Task: estimate the ML-r²SCAN result for the (112) surface of Sc2ZrTaAu4 (P4/mmm).
Answer: vacuum work function 3.91 eV

Task: estimate the ML-r2SCAN+rVV10 result for a (10-12)-oriented surface of CsNa3 (P63/mmc, hexagonal).
Answer: vacuum work function 2.31 eV